A fitted model's guesses for known or invented materials (not simulated directly).

Q: What does ML-DFT-r2SCAN give for Co13Zn8La13 (Imm2)?
A: The ΔEf is -0.10 eV/atom.

Task: estimate the ML-DFT-r2SCAN result for GaTlSc2P4 (Pmc2_1).
Answer: mean linear CTE at room temperature 7.3 ppm/K

Task: estimate the ML-DFT-r2SCAN result for Ba2As3Cl6F9 (R-3c).
Answer: compression modulus 16.7 GPa

Task: estimate the ML-DFT-r2SCAN result for AlCo2Hf2 (Cmmm).
Answer: predicted energy band gap 0.00 eV

Task: estimate the ML-r2SCAN+rVV10 result for a-Ag-Se-Sb (32 at.% Se and 23 at.% Sb, balance Ag) (remark: a learned potential made the glass).
Answer: ΔE_form -0.01 eV/atom

Q: What does ML-DFT-r2SCAN give for a (10-11)-oriented surface of MgCu3S8 (R-3)?
A: The electron work function is 5.34 eV.

Task: estimate the ML-DFT-r2SCAN result for largely disordered CdPt deposited on HfSiO4 (remark: a learned potential made the glass).
Answer: work of separation W_sep without relaxation 0.96 J m⁻²

Q: What does ML-DFT-r2SCAN give for OsPt deposited on HfO2 (remark: a learned potential made the glass; this method failed a lab check)?
A: The metal gate effective work function is 4.82 eV.

Task: estimate the ML-DD-RSH-CAM with spin-orbit coupling result for V2Te3O14 (Cm).
Answer: predicted energy band gap 4.30 eV

Task: estimate the ML-r2SCAN on a learned potential's paths result for Ga migration by the interstitial mechanism in GaAs (F-43m) (charge: 3, path: the easiest).
Answer: migration barrier 0.76 eV

Task: estimate the ML-DFT-r2SCAN result for O5Cr (C2/m).
Answer: predicted energy band gap 1.07 eV

Task: estimate the ML-r2SCAN+rVV10 with HSE06 band edges result for Im-3m Ta(100) on R-3m Al4C3(0001) (remark: this method failed a lab check).
Answer: Schottky barrier height for electrons 0.48 eV